ML-r2SCAN+U and HSE06 predicts that triclinic Zr5Nb3Cr3O22 (P1, #1) has an elastic constant (C11) of 327 GPa.

ML-r2SCAN meta-GGA gives Sc2MgNi (Fm-3m) an elastic constant (C11) of 101 GPa.

ML-r2SCAN meta-GGA gives triclinic Zr2MnNbIn3Ni8 (P1, #1) an elastic constant (C11) of 233 GPa.

ML-r2SCAN meta-GGA gives Ca2AuPd3Pt4 (P-4m2) an elastic constant (C11) of 199 GPa.

ML-r2SCAN meta-GGA predicts that tetragonal LaAl7Si2 (I4/mmm, #139) has an elastic constant (C11) of 126 GPa.

ML-r2SCAN+U gives tetragonal IrZrTaO6 (P42nm, #102) an elastic constant (C11) of 272 GPa.

ML-r2SCAN meta-GGA predicts that tetragonal Ti4Mn4Si7 (I4/mmm, #139) has an elastic constant (C11) of 335 GPa.

ML-r2SCAN meta-GGA gives CaPd4Ge2 (P2/m) an elastic constant (C11) of 166 GPa.